Estimates only: a machine-learned model predicted what each named method would give, and no value below is a calculation or measurement. Some random noise has been added.

The ML-r2SCAN prediction for the minimum segregation energy (interface minus semiconductor interior, at the most favourable site) of the Ni_i defect at the TaNi₂Ga/Si(110) interface (remark: an idealized interface) is -1.2 eV.
For diamond-cubic Ge (Fd$\bar{3}$m) containing an interstitial N atom attached to a dopant-vacancy complex of composition Al4V, the neutral-interstitial binding energy at the ML-HSE06 level of theory is about 6.74 eV.
For the CuAu(101)/MoO₂(1̄01) (tugarinovite type) junction incorporating 2.8e14 B atoms per square centimetre (remark: not checked against measurements), the ML-r2SCAN relaxed work of separation is 0.7 J m-2.
In the ML-r2SCAN description of the Nb_i defect at the plane of contact between IrSi (MnP type) and Si(110) (remark: an idealized interface), the interfacial segregation energy is -1.3 eV.
As for C on Ga's site next to La on Ga's site in wurtzite GaN (P63mc), the binding energy (positive if bound) for neutral defects with ML-HSE06 comes out at 2.2 eV.
Our ML-r2SCAN estimate of the work of separation (relaxed, with the impurity staying on whichever surface gives the lower energy) for Al(001) bonded to TiSi₂(111) (C54 structure) with P at a dose of 8.2e14 cm^-2 in between (remark: not checked against measurements) is 1.2 J m-2.
ML-HSE06 association energy (neutral pair from neutral constituents, positive = bound) for In on Sn's site next to Si on Sn's site in alpha-SnO (P4/nmm): about 0.14 eV.
Applied to TiN(001) on Si₂N₂O(110) (sinoite type) with B at a coverage of 0.11 ML between them (remark: not checked against measurements), ML-r2SCAN gives the relaxed work of separation (cost per unit area of detaching the film, with the impurity on the more favourable face) as about 1.53 J m-2.
Applied to Fe_Si-In_Si in zinc-blende Si0.5Ge0.5 (alloy with ordered site occupancy), ML-HSE06 gives the binding energy of the complex (neutral pair from neutral constituents, positive if bound) as about 0.13 eV.
The ML-HSE06 result for the binding energy for neutral pair from neutral constituents (positive = bound) of Cr on B's site next to Mg on B's site in BN (F-43m) is about 1.0 eV.
In the ML-HSE06 description of the Br_{Si}–Y_{Si} center in zincblende Si0.5Ge0.5 (F-43m, chemically ordered alloy), the E_bind (neutral pair from neutral constituents, energy released on pairing) is 1.8 eV.
ML-r2SCAN puts the segregation energy (energy change on moving the dopant from inside the semiconductor to its most stable interface site) for Te occupying one Si site at the plane of contact between RhO₂ and Si(110) (remark: an idealized interface) at -3.22 eV.
If ML-r2SCAN is used for Pb(111) deposited over 1.4e15 atoms/cm² of N on B-ended VB₂(0001) (aluminium diboride type) (remark: not checked against measurements), the resulting relaxed film-substrate work of separation is about 0.1 J m-2.
ML-HSE06 puts the complex binding energy (positive = bound) for neutral defects for Cl_Sb-Ni_i in GaSb at 1.04 eV.
